However they are worded, all statements below give machine-learned estimates of the named method's results, not calculations or measurements. Some random noise has been added.

For a single Al2V defect in Si (Fd-3m) with an interstitial Ru atom attached, the attachment energy (one extra neutral interstitial joining a neutral cluster, positive if bound) expected from ML-estimated HSE06 is about 2.36 eV.
Question: For the Ti-on-Si substitution next to the Sb-on-C substitution in 4H-SiC, what is the pair binding energy (energy of the isolated neutral defects minus that of the neutral pair) in ML-estimated HSE06? Answer: about 0.5 eV.
We report the ML-estimated HSE06 neutral-state binding energy for a complex of Nb at an interstitial site and one Cl atom in place of a host N atom at nearest-neighbour separation in wurtzite GaN as 0.35 eV.
According to ML-estimated r2SCAN+rVV10, the interfacial work of separation (both surfaces relaxed, impurity retained by the one that binds it more strongly) for an interface holding H at a dose of 2.6e14 cm^-2 between Y(0001) and α-MoB-type MoB(112) (remark: this method has passed no lab check, and failed one on pairs that react) equals 3.8 J/m2.
For a system consisting of the As-on-Si substitution at the buried interface of ScRh3 (relaxed from COD 2310176)-covered Si(110) (remark: an idealized interface), the ML-estimated r2SCAN best-site segregation energy is about -1.13 eV.
When an extra O atom between lattice sites in the first coordination shell of an extra Co atom between lattice sites in SiGe (F-43m) is treated with ML-estimated HSE06, the neutral-pair binding energy (positive when the pair is more stable than its separate neutral parts) is about 0.4 eV.
Within ML-estimated HSE06, the binding energy (drop in energy from two distant neutral defects to one neutral pair) for one S atom adsorbed on the sheet paired with the W adatom at nearest-neighbour distance in monolayer MoSe2 comes to 1.65 eV.
For substitutional Li and an interstitial B atom side by side in Ge (Fd-3m), the complex binding energy (sum of the two neutral formation energies minus that of the neutral pair) expected from ML-estimated HSE06 is 4.3 eV.
Based on ML-estimated HSE06, the pair binding strength (energy by which the neutral pair lies below its separate neutral constituents) for a single Zn atom replacing Ga and a single S atom replacing P on neighbouring sites in zinc-blende GaP is estimated at 2.5 eV.
Using ML-estimated r2SCAN, we find that the relaxed work of separation for the W(110)-on-TaN-ended ε-Fe2N-type Ta2N(10-11) interface carrying Cl at a coverage of 0.70 ML (remark: not checked against measurements) is about 0.4 J/m2.
ML-estimated r2SCAN dopant segregation energy (best interface site relative to the semiconductor interior, negative if the interface is preferred) for a single Cu interstitial sitting between the Rh film and the Si(001) surface (remark: an idealized interface): -1.2 eV.
Next is a pair of adjacent defects in 4H-SiC comprising Nb occupying one Si site and an extra O atom between lattice sites, where ML-estimated HSE06 puts the defect binding energy (pair and separate parts all uncharged, positive means bound) at about 2.48 eV.
System: a single Y atom replacing Ti and Cr occupying one Ti site side by side in SrTiO3; functional: ML-estimated HSE06; pair stabilization energy (energy saved by combining two neutral defects into a neutral complex): 0.6 eV.
